Estimates for ideal, clean interfaces

surrogate r²SCAN+rVV10 run on orthorhombic ZrPtGe (001)/orthorhombic Pt3Ge2 (101) junction finished: work of separation = 2.69 J/m²
surrogate r²SCAN+rVV10 run on cubic PdCu3 (100)/rhombohedral Ti2O3 (0001) junction finished: work of separation = 2.31 J/m²
surrogate r²SCAN+rVV10 run on Im-3m W(100) on P63/mmc MoSe2(0001) (remark: this method failed a lab check: work of separation) finished: work of separation = 1.62 J/m²
surrogate r²SCAN+rVV10 run on orthorhombic Ru4Si3 (001)/tetragonal Zr2Si (101) junction finished: work of separation = 4.11 J/m²